Figure 3. Structure of Zr3MoO8, whose ML-estimated α_L is 7.5 10⁻⁶/K. Recall: the ML-estimated linear thermal expansion coefficient of Al$_{0.85}$Sc$_{0.15}$N is 7.6 10⁻⁶/K.